ML estimates for possibly hypothetical materials.

Compound & Space group & Method & Permittivity at 633 nm (ε1) \\
\hline
Cu2Hf4In3La3 & Pmma & ML-r²SCAN & -1.6 \\
Y3Pt12Al & P4/mmm & ML-r²SCAN & 12.7 \\
AlPd3Y4 & Cmmm & ML-r²SCAN & -3.9 \\
LaSe8V6 & R-3 & ML-r²SCAN+rVV10 & 13.5 \\
ScRhPdSn2 & P4/nmm & ML-r²SCAN & -2.0 \\
Al7Th2V4Zn & Cmcm & ML-r²SCAN & 2.8 \\
Nb2Pt3Ru3 & Pmmm & ML-r²SCAN & 9.7 \\
Al2Ba2Ge5Ho2Sr & F222 & ML-r²SCAN & 7.7 \\
FeRh2Se4 & C2/m & ML-r²SCAN+rVV10 & 6.9 \\
Au8LaZn2 & P-4m2 & ML-r²SCAN & -13.4 \\
Sb2Te & P-3m1 & ML-r²SCAN+rVV10 & -15.0 \\
PdSrZn & P63/mmc & ML-r²SCAN & -6.4 \\
Ga2Pd8Zr & C2/m & ML-r²SCAN & -0.3 \\
Rh5In2Sb & I4/mmm & ML-r²SCAN & -6.3 \\
Nb2Pd9Ti & P4/mmm & ML-r²SCAN & 9.5 \\
Ge2ScZr & P2/c & ML-r²SCAN & 5.2 \\
Mg4CuIn12 & Im-3m & ML-r²SCAN & -37.3 \\
Ag2Bi5Ir2 & Cmce & ML-r²SCAN & -1.5 \\
Ag2In3Pb3Sn & Fddd & ML-r²SCAN & -28.0 \\
Ta8Au3Te4Se & R-3m & ML-r²SCAN+rVV10 & 5.3 \\
CCaGa & C2/m & ML-r²SCAN & 1.8 \\
Ho4Ir4Y & I4/m & ML-r²SCAN & -1.3 \\
Sc6Ru2Al & R3m & ML-r²SCAN & 1.8 \\
CuGaSe2Y4 & P2/m & ML-r²SCAN & 0.2 \\